None of the values below was calculated or measured; each is a machine-learned estimate of what the named method would yield. Some random noise has been added.

For a system consisting of one Sn atom in place of a host N atom in the first coordination shell of Cl at an interstitial site in orthorhombic Si2N2O, the estimated HSE06 complex binding energy (sum of the two neutral formation energies minus that of the neutral pair) is about 2.28 eV.
This section concerns Hf5Ge3 (Mn5Si3 type) on SiGe(110) with an extra Cr atom between lattice sites at the interface (remark: an idealized interface), whose interface segregation energy (referenced to the dopant inside the semiconductor, negative if the best interface site attracts it) in estimated r2SCAN is -1.46 eV.
For reference, the estimated HSE06 neutral-state binding energy for SiGe, ordered as zinc blende (the real alloy is random) containing Al on the Ge sublattice and an interstitial H atom as nearest neighbours is about 1.9 eV.
Turning to one P atom in place of a host S atom in the first coordination shell of the S vacancy in monolayer WS2, the estimated HSE06 complex binding energy (sum of the two neutral formation energies minus that of the neutral pair) amounts to 0.4 eV.
The estimated r2SCAN value of the interface segregation energy (referenced to the dopant inside the semiconductor, negative if the best interface site attracts it) for the Sc interstitial sitting between the ZrSi2 film and the Ge(001) surface (remark: an idealized interface) is -2.3 eV.
Here the segregation energy (energy change on moving the dopant from inside the semiconductor to its most stable interface site) for a single B atom replacing Si at an interface site in the Ni3Sn4/Si(001) stack (remark: an idealized interface) is given by estimated r2SCAN as -0.6 eV.
The short answer is that the estimated HSE06 binding energy (drop in energy from two distant neutral defects to one neutral pair) for the C interstitial and substitutional Sn on the Ge site in adjacent positions in the SiGe, ordered as zinc blende (the real alloy is random) lattice is 0.5 eV.
Density functional theory with estimated r2SCAN puts the relaxed work of separation (cost per unit area of detaching the film, with the impurity on the more favourable face) for Ir(111) in contact with Pt-ended delafossite-type PtCoO2(0001) across an interface containing H at 0.43 monolayer coverage (remark: not checked against measurements) at about 3.2 J/m².
We consider an extra N atom between lattice sites held at the vacancy-dopant cluster Al4V in Ge (Fd-3m), for which the estimated HSE06 attachment energy (one extra neutral interstitial joining a neutral cluster, positive if bound) is 6.7 eV.
Modelling an interstitial Hf atom and an interstitial Pd atom side by side in SiGe, ordered as zinc blende (the real alloy is random) (remark: all defects neutral) with estimated HSE06, one finds that the pairwise binding energy is about 1.09 eV.
Within the estimated r2SCAN+rVV10 approximation, the work of adhesion (energy per area to part the interface into relaxed surfaces, leaving the impurity where the energy is lower) for Sr(001)/Ti-ended Ti5Si3(0001) (Mn5Si3 structure) with 7.7 F atoms per square nanometre between film and substrate (remark: this method has passed no lab check, and failed one on pairs that react) takes the value 1.43 J/m2.
Evaluating the segregation energy for amorphous Ta0.6Si0.4O2.3 on Si(001) with an interstitial Hf atom at the interface (remark: an idealized interface; a learned potential made the glass) with estimated r2SCAN gives -1.1 eV.
